| compound | symmetry | theory | remark | result |
|---|---|---|---|---|
| Rb2MnHfTe4 | P2/c | ML-r²SCAN+rVV10 | - | estimated bandgap 0.90 eV |
| Ti5Rh2(201) surface | C2/c | ML-r2SCAN | - | γ_surf 2.16 J m⁻² |
| hexagonal MoTe2(0001)/tetragonal Ga2AsP(100) [zincblende (110)], coincidence cell 2 | - | ML-r²SCAN+rVV10 with HSE06 band edges | - | VBO (MoTe2 − Ga2AsP) 0.09 eV |
| amorphous B9C6N4Si81 (mass density 2.080 g cm⁻³) | - | ML-r2SCAN | a learned potential made the glass | ε_s 17.0 |